Surrogate-model predictions

4H-SiC, phosphorus on the carbon site complexed with tin on the silicon site by surrogate DFT-HSE06 => binding energy E<sub>b</sub> (isolated defects minus complex) for P<sub>C</sub><sup>+</sup> + Sn<sub>Si</sub><sup>0</sup> -> (P<sub>C</sub>-Sn<sub>Si</sub>)<sup>+</sup> -0.24 eV
ZrSiO4 (space group I41/amd), As on O's site next to a vacancy of O by ML-DFT-HSE06 => binding energy E<sub>b</sub> (isolated defects minus complex) for As<sub>O</sub><sup>-</sup> + v<sub>O</sub><sup>0</sup> -> (As<sub>O</sub>-v<sub>O</sub>)<sup>-</sup> 0.85 eV